Estimates for ideal, clean interfaces

formula & theory & remark & interfacial work of separation [J m⁻²] \\
\hline
Fm-3m ScB12(110) on P4/mmm FePt(100) & estimated r²SCAN+rVV10 & - & 4.81 \\
I4/mmm Gd2BiO2(001) on R-3m RbHoSe2(10-11) & estimated r²SCAN+rVV10 & this method failed a lab check: work of separation & 1.22 \\
orthorhombic CaSnO3 (010) on tetragonal KN3 (112) & estimated r²SCAN+rVV10 & - & 0.87 \\
cubic ScAs (100) on tetragonal MoO2 (100) & estimated r²SCAN+rVV10 & - & 1.2 \\
cubic Sr3SnO (100) on tetragonal TiAlN2 (110) [rock salt (100)] & estimated r²SCAN+rVV10 & - & 0.96 \\
body-centered tetragonal Pa (110) on rhombohedral NaHoS2 (10-14) & estimated r²SCAN+rVV10 & this method failed a lab check: work of separation & 1.93 \\
A15 W (100) on marcasite-type NiSb2 (010) & estimated r²SCAN+rVV10 & - & 3.22 \\
cubic MgAg (100) on monoclinic TaSe3 (001) & estimated r²SCAN+rVV10 & - & 1.45 \\
MgCu2-type HfMo2 (100) on pyrochlore Bi2Ru2O7 (111) & estimated r²SCAN+rVV10 & - & 4.66 \\
cubic Mg2Si (110) on orthorhombic Y3GaO6 (110) & estimated r²SCAN+rVV10 & - & 0.93 \\
face-centered cubic Th (110) on orthorhombic Zr2Se (110) & estimated r²SCAN+rVV10 & - & 2.47 \\
B32 LiGa (111) on trigonal NiTe2 (0001) & estimated r²SCAN+rVV10 & - & 0.89 \\
tetragonal TaRu (101) on body-centered cubic Mo (100) & estimated r²SCAN+rVV10 & - & 4.84 \\
I4/mcm Mo5Ge3(100) on P212121 ZnO2H2(101) & estimated r²SCAN+rVV10 & this method failed a lab check: work of separation & 1.27 \\
interface between CoAl (110) and IrO2 (110) (rutile structure) & estimated r²SCAN+rVV10 & this method has passed no lab check, and failed one on pairs that react & 3.18 \\
interface between Zr (0001) and Sc2Si2O7 (110) (thortveitite structure) & estimated r²SCAN+rVV10 & this method failed a lab check: a work of adhesion's change between two substrates & 1.62 \\